According to ML-r²SCAN+rVV10, Cd2H3I(10-12) in P-3m1, No. 164 has a γ_surf of 0.2 J/m^2.